Estimates for ideal, clean interfaces

| Compound | Theory | Separation work [J m-2] |
|---|---|---|
| Fm-3m Au(111) on Pm-3m PrMg(100) | ML-r2SCAN+rVV10 | 2.9 |
| ScVO₄(100) [I4₁/amd] covered by V₂O₅(001) [P2₁/m] | ML-r2SCAN+rVV10 | 0.46 |
| P6/mmm NbB2(10-11) on Fm-3m InTe(111) | ML-r2SCAN+rVV10 | 1.25 |
| Ibam V6Si5(010) on Pm-3m AuZn(100) | ML-r2SCAN+rVV10 | 3.06 |